{"compound": "KNaLaNbO5", "space_group": "P4/nmm", "method": "ML-HSE06", "predicted band gap [eV]": 4.91}
{"compound": "WSb2(20-1)", "space_group": "C2/m", "method": "ML-r2SCAN", "work function [eV]": 4.71}